Estimates for ideal, clean interfaces

{"formula": "Ir(100) deposited on InPO4(001)", "xc": "surrogate r2SCAN+rVV10", "remark": "this method failed a lab check: work of separation", "interfacial work of separation [J/m²]": 1.58}
{"formula": "NbP(103) deposited on MoC(10-10)", "xc": "surrogate r2SCAN+rVV10", "interfacial work of separation [J/m²]": 3.04}
{"formula": "NiAl(110) bonded to rock salt-type CaO(001)", "xc": "surrogate r2SCAN+rVV10", "remark": "this method failed a lab check: a work of adhesion's change between two substrates", "interfacial work of separation [J/m²]": 0.98}
{"formula": "Ta(110) deposited on AlF3(0001)", "xc": "surrogate r2SCAN+rVV10", "remark": "this method failed a lab check: work of separation", "interfacial work of separation [J/m²]": 1.22}
{"formula": "ScB2(11-20) deposited on WC(10-10)", "xc": "surrogate r2SCAN+rVV10", "interfacial work of separation [J/m²]": 4.3}
{"formula": "Pm-3m Cu3Au(111) on P-3m1 BaMg2Sb2(0001)", "xc": "surrogate r2SCAN+rVV10", "remark": "this method failed a lab check: work of separation", "interfacial work of separation [J/m²]": 1.53}
{"formula": "MgAu(111) deposited on Ni2Ge(100)", "xc": "surrogate r2SCAN+rVV10", "interfacial work of separation [J/m²]": 2.38}
{"formula": "VN(100) deposited on Co2B(110)", "xc": "surrogate r2SCAN+rVV10", "interfacial work of separation [J/m²]": 3.49}
{"formula": "Ti(0001) deposited on LaSn3(111)", "xc": "surrogate r2SCAN+rVV10", "interfacial work of separation [J/m²]": 2.76}
{"formula": "MnBi(10-10) deposited on Pt2B(0001)", "xc": "surrogate r2SCAN+rVV10", "interfacial work of separation [J/m²]": 2.37}
{"formula": "P4/nmm Ba2OTe(001) on P4/mmm TlAlF4(001)", "xc": "surrogate r2SCAN+rVV10", "interfacial work of separation [J/m²]": 0.34}
{"formula": "tetragonal HfO2(001) deposited on Cu2WS4(001)", "xc": "surrogate r2SCAN+rVV10", "interfacial work of separation [J/m²]": 0.26}
{"formula": "B(11-20) deposited on GeAsSe(001)", "xc": "surrogate r2SCAN+rVV10", "interfacial work of separation [J/m²]": 1.25}
{"formula": "K(110) bonded to SiO2(0001) (quartz type)", "xc": "surrogate r2SCAN+rVV10", "remark": "this method failed a lab check: a work of adhesion's change between two substrates", "interfacial work of separation [J/m²]": 0.43}
{"formula": "V2AlC(0001) deposited on WTe2(001)", "xc": "surrogate r2SCAN+rVV10", "interfacial work of separation [J/m²]": 1.86}
{"formula": "I4/mcm Pt3Ge(112) on R3m NiS(02-21)", "xc": "surrogate r2SCAN+rVV10", "interfacial work of separation [J/m²]": 2}
{"formula": "K3Sb(10-10) deposited on TaBO4(100)", "xc": "surrogate r2SCAN+rVV10", "interfacial work of separation [J/m²]": 0.64}
{"formula": "Y4C5(110) deposited on LiPb(10-11)", "xc": "surrogate r2SCAN+rVV10", "interfacial work of separation [J/m²]": 1.42}
{"formula": "Cu3Au(111) on MoN-ended MoN(11−20) (δ-MoN structure)", "xc": "surrogate r2SCAN+rVV10", "remark": "this method has passed no lab check, and failed one on pairs that react", "interfacial work of separation [J/m²]": 2.76}
{"formula": "SrHfO3(010) deposited on BaSrTi2O6(110) [perovskite (100)]", "xc": "surrogate r2SCAN+rVV10", "interfacial work of separation [J/m²]": 3.11}
{"formula": "Ni2Si(101) deposited on AgInS2(110)", "xc": "surrogate r2SCAN+rVV10", "remark": "this method failed a lab check: work of separation", "interfacial work of separation [J/m²]": 1.71}
{"formula": "VRh3(110) deposited on Al(110)", "xc": "surrogate r2SCAN+rVV10", "interfacial work of separation [J/m²]": 5.48}
{"formula": "AlTi4N3(0001) deposited on TaB2(10-11)", "xc": "surrogate r2SCAN+rVV10", "interfacial work of separation [J/m²]": 4.71}
{"formula": "Cmcm ZrSi2(010) on I-42d CuAlTe2(001)", "xc": "surrogate r2SCAN+rVV10", "remark": "this method failed a lab check: work of separation", "interfacial work of separation [J/m²]": 1.56}
{"formula": "TaSi2(10-10) deposited on AlB2(10-11)", "xc": "surrogate r2SCAN+rVV10", "interfacial work of separation [J/m²]": 3.04}
{"formula": "Lu(0001) deposited on LiI(111)", "xc": "surrogate r2SCAN+rVV10", "remark": "this method failed a lab check: work of separation", "interfacial work of separation [J/m²]": 0.68}
{"formula": "Ti5Si3(10-10) deposited on CrO2(110)", "xc": "surrogate r2SCAN+rVV10", "interfacial work of separation [J/m²]": 4.78}